Approximate values from a learned model for real and hypothetical materials (not first-principles results).

Be8Se7S (F-43m), S and Se on each other's sites, charge: 0 by ML-DFT (r2SCAN) => energy cost of swapping two nearby atoms -0.1 eV
ZrOsH₃ (Cmcm) by ML-r2SCAN+rVV10 => bulk modulus 188 GPa
amorphous Co51Si49 oxynitride with 52% N by ML-r2SCAN+rVV10 (remark: a learned potential made the glass) => formation energy -1.5 eV/atom
SnIrIn₄ (P4/mmm), (103) slab by ML-DFT (r2SCAN) => vacuum work function 4.2 eV
CuMg₂InSe₄ (Cm) by ML-r2SCAN+rVV10 (remark: without LO-TO splitting) => highest Γ-point phonon frequency 309 1/cm
Ba₂La₂MgTi₃O₁₂ (R3̄), (0001) slab by ML-DFT (r2SCAN) => E_vac − E_VBM 4.5 eV
Nb₂GeN (P4₂/m), (001) slab by ML-BEEF-vdW, on RPBE's structures => BEEF-vdW sulfur adsorption energy E_ads -1.4 eV
Pd₄Cu₅Ge (P1̄), (001) slab by ML-DFT (r2SCAN) => vacuum work function 4.7 eV
Cu(110) [Fm3̄m] deposited on SrO(100) [Fm3̄m] by ML-r2SCAN+rVV10 with HSE06 band edges (remark: this method failed a lab check) => n-type Schottky barrier height 1.7 eV
LaMn (Pm3̄m) by ML-DFT (r2SCAN) => bulk modulus 39 GPa
ferrous sulfate (Pnma) by ML-r2SCAN+U (remark: without LO-TO splitting) => highest Γ-point phonon frequency 1233 1/cm
In₇TlSb₈ (F4̄3m) by ML-r2SCAN+rVV10 => effective hole mass 0.4 m_e